ML-DFT (r2SCAN) gives the (110) SnGa<sub>2</sub>Te<sub>4</sub> surface (space group I4, no. 79) an ionization energy of 5.16 eV.
ML-r2SCAN+rVV10 gives the (110) Tc2SeS3 surface (space group Imm2) an ionization energy of 5.34 eV.
ML-DFT (r2SCAN) predicts that the (10-10) Ga<sub>5</sub>Y<sub>9</sub>Se<sub>21</sub> surface (space group P6<sub>3</sub>, no. 173) has an ionization energy of 5.55 eV.
ML-r2SCAN+rVV10 predicts that the (11-20) ZnHgSSe surface (space group R3m, no. 160) has an ionization energy of 5.80 eV.
ML-r2SCAN+U predicts that the (10-12) TaThCrO<sub>6</sub> surface (space group P-31c, no. 163) has an ionization energy of 5.54 eV.
ML-DFT (r2SCAN) gives the (010) ScPdYSe<sub>3</sub> surface (space group Cmcm, no. 63) an ionization energy of 4.57 eV.
ML-DFT (r2SCAN) gives the (11-2) Ba<sub>3</sub>Li<sub>4</sub>Ge<sub>2</sub>N<sub>6</sub> surface (space group C2/m, no. 12) an ionization energy of 2.58 eV.
ML-DFT (r2SCAN) gives the (21-31) surface of Ho3CrTe6 (space group R-3) (remark: 4f levels left out) an ionization energy of 5.17 eV.
ML-DFT (r2SCAN) gives the (10-12) BeSrO<sub>2</sub> surface (space group P3<sub>1</sub>21, no. 152) an ionization energy of 4.45 eV.
ML-DFT (r2SCAN) predicts that the (101) Bi<sub>2</sub>O<sub>2</sub>Se surface (space group I4/mmm, no. 139) has an ionization energy of 4.57 eV.
ML-DFT (r2SCAN) predicts that the (001) Y<sub>2</sub>BaTe<sub>4</sub> surface (space group Pnma, no. 62) has an ionization energy of 5.38 eV.
ML-DFT (r2SCAN) predicts that the (110) InF surface (space group Imm2, no. 44) has an ionization energy of 4.55 eV.
ML-DFT (r2SCAN) predicts that the (021) surface of Sr2InTaO6 (space group C2/m) has an ionization energy of 5.01 eV.
ML-DFT (r2SCAN) predicts that the (10-11) TaGe<sub>4</sub>N<sub>7</sub> surface (space group P-6m2, no. 187) has an ionization energy of 5.67 eV.
ML-DFT (r2SCAN) predicts that the (010) Cd<sub>2</sub>As<sub>2</sub>O<sub>7</sub> surface (space group C2/m, no. 12) has an ionization energy of 7.09 eV.
ML-r2SCAN+rVV10 predicts that the (31-42) surface of Ca2TiSnO6 (space group R-3) has an ionization energy of 6.12 eV.
ML-DFT (r2SCAN) predicts that the (20-1) CdHfP<sub>2</sub>O<sub>8</sub> surface (space group C2/m, no. 12) has an ionization energy of 8.00 eV.
ML-r2SCAN+rVV10 gives the (10-2) SbBi<sub>3</sub>Se<sub>6</sub> surface (space group P2<sub>1</sub>/m, no. 11) an ionization energy of 5.33 eV.
ML-DFT (r2SCAN) gives the (11-21) TcVSi<sub>4</sub> surface (space group P6<sub>4</sub>22, no. 181) an ionization energy of 4.58 eV.
ML-DFT (r2SCAN) gives the (110) KLiGeF<sub>6</sub> surface (space group Imm2, no. 44) an ionization energy of 9.03 eV.
ML-r2SCAN+U+rVV10 predicts that the (001) TcCuO<sub>4</sub> surface (space group Cmcm, no. 63) has an ionization energy of 6.19 eV.
ML-r2SCAN+rVV10 gives the (001) ordered MgTe<sub>0.5</sub>Se<sub>0.5</sub> surface (space group P4/mmm, no. 123) an ionization energy of 5.22 eV.
ML-DFT (r2SCAN) predicts that the (101) Na<sub>2</sub>KAsO<sub>4</sub> surface (space group I-42m, no. 121) has an ionization energy of 4.73 eV.
ML-DFT (r2SCAN) predicts that the (010) surface of Al3Ga3B2C6 (space group P222) has an ionization energy of 4.46 eV.